Machine-learning estimates, not calculations

Q: What does ML-estimated r2SCAN+rVV10 give for P4/nmm BiOI(001) on I-42d AgAlSe2(101)?
A: The work of separation is 0.21 J/m².

Task: estimate the ML-estimated r2SCAN+rVV10 result for a hexagonal Zr₃Al₃C₅(0001)/trigonal PbSb₂O₆(11-20) stack (remark: this method failed a lab check: work of separation).
Answer: work of separation 3.01 J/m²

Task: estimate the ML-estimated r2SCAN+rVV10 result for a cubic Nb₃Te(110)/cubic CdSe(110) stack (remark: this method failed a lab check: work of separation).
Answer: work of separation 2.29 J/m²

Task: estimate the ML-estimated r2SCAN+rVV10 result for a tetragonal IrO₂(101)/orthorhombic Cu₃Sn(021) stack.
Answer: work of separation 1.85 J/m²

Q: What does ML-estimated r2SCAN+rVV10 give for a monoclinic Sr₂Ru₃O₁₀(10-1)/cubic Cu(100) stack?
A: The work of separation is 2.03 J/m².

Q: What does ML-estimated r2SCAN+rVV10 give for P63/m Ti3Se4(11-20) on P42/mnm MoO2(100)?
A: The work of separation is 0.81 J/m².

Task: estimate the ML-estimated r2SCAN+rVV10 result for a cubic LaPb₃(100)/cubic Ca₃PN(100) stack (remark: this method failed a lab check: work of separation).
Answer: work of separation 1.24 J/m²

Task: estimate the ML-estimated r2SCAN+rVV10 result for a rhombohedral AgScO₂(01-12)/rhombohedral AgInO₂(01-12) stack.
Answer: work of separation 1.9 J/m²

Task: estimate the ML-estimated r2SCAN+rVV10 result for a monoclinic Cu₆Sn₅(001)/tetragonal ZnGa₂Se₄(100) stack (remark: this method failed a lab check: work of separation).
Answer: work of separation 0.66 J/m²

Q: What does ML-estimated r2SCAN+rVV10 give for Cmc21 MoP2(111) on I41md NbP(103)?
A: The work of separation is 2.01 J/m².

Task: estimate the ML-estimated r2SCAN+rVV10 result for a cubic NiO(100)/cubic ScPdSb(110) stack.
Answer: work of separation 1.05 J/m²

Task: estimate the ML-estimated r2SCAN+rVV10 result for a monoclinic TaSe₃(001)/tetragonal HfO₂(100) stack (remark: this method failed a lab check: work of separation).
Answer: work of separation 0.52 J/m²

Task: estimate the ML-estimated r2SCAN+rVV10 result for a tetragonal CuMnAs(100)/cubic CoSi₂(111) stack.
Answer: work of separation 2.95 J/m²

Q: What does ML-estimated r2SCAN+rVV10 give for a cubic LaCd(100)/cubic LiF(100) stack (remark: this method failed a lab check: work of separation)?
A: The work of separation is 0.44 J/m².

Task: estimate the ML-estimated r2SCAN+rVV10 result for a cubic Ca(111)/cubic YZn(100) stack.
Answer: work of separation 1.85 J/m²

Task: estimate the ML-estimated r2SCAN+rVV10 result for a hexagonal WN(10-12)/rhombohedral Bi₂GeTe₄(0001) stack (remark: this method failed a lab check: work of separation).
Answer: work of separation 1.71 J/m²